Estimates for ideal, clean interfaces

estimated r2SCAN+rVV10 run on Nb₅B₆(010) [Cmmm]/silver molybdate (110) [Fd-3m] stack (remark: this method failed a lab check: work of separation) finished: interfacial work of separation = 3 J/m^2
estimated r2SCAN+rVV10 run on chrome carbide (001) [Pnma]/rhodium(III) oxide (100) [Pbcn] stack (remark: this method failed a lab check: work of separation) finished: interfacial work of separation = 3.9 J/m^2
estimated r2SCAN+rVV10 run on Ta₂Te₃(20-1) [C2/m]/KYS₂(0001) [R-3m] stack (remark: this method failed a lab check: work of separation) finished: interfacial work of separation = 0.3 J/m^2
estimated r2SCAN+rVV10 run on SrTl(110) [Pm-3m]/Ga₂AsP(112) [P-4m2] [zincblende (110)] stack (remark: this method failed a lab check: work of separation) finished: interfacial work of separation = 1.3 J/m^2